The following values are all machine-learning estimates of the named functional's results, rather than calculations or measurements. Some random noise has been added.

As for aluminum occupying one Si site at the junction of CuTe (relaxed from COD 1526237) and Si(100) (remark: an idealized interface), the segregation energy per atom (most stable interface position minus a position inside the semiconductor) with surrogate r2SCAN comes out at about -1.8 eV.
The value we adopt for the surrogate r2SCAN solute segregation energy (energy with the dopant at its preferred interface site less that with it in the semiconductor) of an interface between a-SiO1.22N0.52 and SiGe(100) containing the Be_Si substitutional defect (remark: an idealized interface; a learned potential made the glass) is about -1.04 eV.
This section concerns the Al/Ge(111) interface with sulfur at an interstitial site (remark: an idealized interface), whose interface segregation energy in surrogate r2SCAN is -2.12 eV.
In this work, the dopant segregation energy for the vanadium interstitial sitting between the RuO2 film and the Ge(100) surface (remark: an idealized interface) at the surrogate r2SCAN level is about -6.2 eV.
The energy of segregation (dopant at the optimal interface site minus dopant in the semiconductor) for sulfur on a host lattice site at the interface that Si(100) forms with IrSn (remark: an idealized interface), according to surrogate r2SCAN, is -1.1 eV.
The short answer is that the surrogate r2SCAN segregation energy (minimum dopant energy over interface sites minus its energy within the semiconductor) for boron on the Si sublattice located at the Si(100)/a-HfO2 boundary (remark: an idealized interface; a learned potential made the glass) is 0.0 eV.
Surrogate r2SCAN | the Te_Si substitutional defect at the interface of Hf5Ge3 on SiGe(100) (remark: an idealized interface) | segregation energy | -3.1 eV
Checked the surrogate r2SCAN dopant segregation energy (positive if the dopant prefers the semiconductor interior to every interface site) for a single magnesium atom replacing Si at the plane of contact between YNi and Si(100) (remark: an idealized interface) and got -2.3 eV.
